Machine-learning estimates, not calculations

Within estimated r²SCAN+rVV10, NaCl-type ThSe(100)/A15 Nb₃Au(100) is found to have a work of separation W_sep of 2.27 J/m². Within estimated r²SCAN+rVV10, Ti₂N(111) with a Sb(0001) overlayer (remark: this method has passed no lab check, and failed one on pairs that react) is found to have a work of separation W_sep of 1.47 J/m². I4/mcm Ta2B(101) on R-3m Bi(01-12) was studied in estimated r²SCAN+rVV10, where its work of separation W_sep equals 2.46 J/m². Within estimated r²SCAN+rVV10, hexagonal GaN(112̄0)/rhombohedral La₄Ti₃O₁₂(101̄4) is found to have a work of separation W_sep of 1.7 J/m². Within estimated r²SCAN+rVV10, cubic CuCl(110)/cubic BAs(110) is found to have a work of separation W_sep of 0.73 J/m². cubic BaNbO₃(111)/fcc Pb(100) was studied in estimated r²SCAN+rVV10, where its work of separation W_sep equals 1.58 J/m². Within estimated r²SCAN+rVV10, cubic YSe(100)/hexagonal NiSb(101̄1) is found to have a work of separation W_sep of 1.9 J/m². P42/ncm AuI(001) on Fdd2 Ba3P4(110) was studied in estimated r²SCAN+rVV10, where its work of separation W_sep equals 0.51 J/m².